Surrogate-model predictions

ML-r2SCAN+rVV10 gives Fm-3m YP(100) on Pm-3m NiAl(110) an interfacial work of separation of 1.52 J m⁻².
ML-r2SCAN+rVV10 predicts that P63/m Nb3Se4(10-10) on Im-3m Ta(100) has an interfacial work of separation of 2.21 J m⁻².